Estimates, from a fitted model

For each compound: ML-estimated high-frequency permittivity; ML-estimated highest optical phonon frequency [cm⁻¹]; ML-estimated formation enthalpy [eV/atom]; ML-estimated bulk modulus [GPa]
AsH₅ = 2.85 2491 0.14 5.0
MnN₃ = 5.1 1956 0.33 44.7
Gd₀.₇Y₀.₃N = 10.0 438 -1.83 164
ScI₃ (scandium(III) iodide) = 4.79 248 -1.40 13.9
HDyO₂ = 3.62 2262 -2.90 110
ClPZr = 7.2 373 -1.68 32.0
MoF₄ (molybdenum(IV) fluoride) = 2.72 700 -2.50 29.3
K₃NaEu₃FeAs₄ = 8.0 246 -0.87 29.2
La2MnMgO6 = 4.90 696 -3.19 150
CrCu₀.₀₂Ag₀.₉₈Se₂ = 11.4 271 -0.53 58
NaLu₆Ta₃GeO₁₉ = 4.03 875 -3.38 161
Fe3Tb7ClO13 = 4.11 665 -3.21 140
La₇YO₁₂ = 3.90 557 -3.76 121
RuSe₁.₃₇₂Te₀.₅₈₈ = 15.8 280 -0.52 138
CdCl = 4.24 232 -0.98 23.1
DyInP₂ = 10.4 309 -0.96 77
FeO₃ = 4.69 1005 -0.80 15.6
Zn₀.₉Mn₀.₁Te = 7.4 212 -0.57 47.9
RbZn₃F₇ = 2.12 579 -2.75 59
Al0.4In0.6N = 5.3 737 -0.68 159
BaRb₂SnTe₄ = 5.5 186 -1.09 15.1
Fe₂GeS₄ (iron thiogermanate) = 9.2 421 -0.52 68
PbZr₀.₅₉Ti₀.₄₁O₃ = 5.8 758 -2.62 99
InCl₃ (indium trichloride) = 3.16 309 -1.40 13.4